These calculated values have been blurred a little, so none is exact

approximate HSE06 gives Zr on Hf's site next to a vacancy of Hf in HfO2 (Pca21) (remark: Zr_Hf–v_Hf(-4) may not be converged; Zr_Hf–v_Hf can rearrange into a lower defect; v_Hf(-4) may not be converged; v_Hf can rearrange into a lower defect) a binding energy E$_b$ (Zr$_{Hf}^{0}$ + V$_{Hf}^{4-}$ ⇌ (Zr$_{Hf}$-V$_{Hf}$)$^{4-}$, positive if bound) of -0.08 eV.